Estimates for ideal, clean interfaces

With estimated r²SCAN+rVV10, we obtain for Mo₃Ga(111) on a Rb₂TeCl₆(111) substrate (remark: this method failed a lab check: work of separation) a separation work of 1.61 J m⁻².

With estimated r²SCAN+rVV10, we obtain for NiB(110) on a CoB(110) substrate a separation work of 4.8 J m⁻².

With estimated r²SCAN+rVV10, we obtain for CoSi(100) on a HfRu(110) substrate a separation work of 4.16 J m⁻².

With estimated r²SCAN+rVV10, we obtain for NiAs(101̄0) on a TbNiSb(110) substrate (remark: this method failed a lab check: work of separation) a separation work of 1.8 J m⁻².

Calculations on Pnma GeS(100) on Fdd2 Sr3P4(010) with estimated r²SCAN+rVV10 yield a separation work of 0.58 J m⁻².

With estimated r²SCAN+rVV10, we obtain for PtCoO₂(011̄2) on a VNi₃(101) substrate a separation work of 4.11 J m⁻².

Calculations on the Cd(0001)–YAlO₃(100) interface with estimated r²SCAN+rVV10 (remark: this method failed a lab check: a work of adhesion's change between two substrates) yield an ideal work of separation (W_sep) of 0.69 J m⁻².

With estimated r²SCAN+rVV10, we obtain for TaN(101̄0) [P6̄2m] on a LuNbO₄(110) substrate (remark: this method failed a lab check: work of separation) a separation work of 2.3 J m⁻².